crystal; symmetry; case; functional; remark; result
interface of Sr0.5Pb0.5Zr0.75Ti0.25O3 with LaAl0.5Sc0.5O3 on Ba0.5Ca0.5HfO3(001); -; -; an ML model of a dielectric-dependent hybrid with spin–orbit coupling; this method failed a lab check; hole barrier from Sr0.5Pb0.5Zr0.75Ti0.25O3 into LaAl0.5Sc0.5O3 0.79 eV
1L-MoSi2N4 supported on NiTe2; -; -; ML-r²SCAN+rVV10 with HSE06 band edges; this method failed a lab check; ΦBn 0.95 eV
amorphous Hf42Y42Zr9Al7 oxide; -; -; ML-r2SCAN; a learned potential made the glass; static dielectric constant 19.1
AgTaO3/Sr0.5Ca0.5Sn0.25Ti0.75O3 on YAl0.5Sc0.5O3(001); -; -; an ML model of a dielectric-dependent hybrid with spin–orbit coupling; this method failed a lab check; hole barrier from AgTaO3 into Sr0.5Ca0.5Sn0.25Ti0.75O3 0.79 eV
P21/c SrBiO3(10-1) on I-42d AgAlTe2(110); -; -; ML-r²SCAN+rVV10 with HSE06 band edges; -; hole barrier from SrBiO3 into AgAlTe2 -0.53 eV
a-Hf–Ta–Zr–O (14.9 at.% Hf, 13.4 at.% Ta, 2.8 at.% Zr and 68.9 at.% O); -; -; ML-r²SCAN with HSE06's shift; "a learned potential made the glass; this method failed a lab check"; estimated optical band gap Eg from the Tauc plot 4.85 eV
a-GaGeS (atomic ratio Ga:Ge:S = 21:10:69); -; -; ML-r²SCAN with HSE06's shift; "a learned potential made the glass; this method failed a lab check"; estimated optical band gap Eg from the Tauc plot 2.31 eV
amorphous Se90La10 oxynitride with 19% N; -; -; an ML model of a learned potential; -; ρ 4.03 g/cm³
Au5Cs; Pmma; -; ML-r2SCAN; -; plasma energy ħω_p 4.52 eV
KTa0.5Nb0.5O3/BaTi0.25Ge0.75O3 on SrTiO3(001); -; -; an ML model of a dielectric-dependent hybrid with spin–orbit coupling; this method failed a lab check; electron barrier from KTa0.5Nb0.5O3 into BaTi0.25Ge0.75O3 0.33 eV
Sr2BaSiN; P2_12_12_1; -; ML-r²SCAN+rVV10; without LO-TO splitting; maximum zone-center phonon frequency (no LO-TO splitting) 448 cm^-1
HfZrTa2; Cmcm; -; ML-r2SCAN; -; G 42.6 GPa
CsF(100) [Fm-3m]/SrMg2N2(0001) [P-3m1] interface; -; -; ML-r²SCAN+rVV10; this method failed a lab check; work of separation W_sep 0.53 J/m2
amorphous B83Ti17 oxide; -; -; ML-r²SCAN with HSE06's shift; "a learned potential made the glass; this method failed a lab check"; estimated optical band gap Eg from the Tauc plot 4.89 eV
ZrCoPt2; P4/mmm; -; ML-r2SCAN; -; plasma energy ħω_p 3.19 eV
Ta2Ra2O7; Cm; (11-1) facet, from the bulk band edges; ML-r2SCAN; -; valence band maximum below the vacuum level 5.38 eV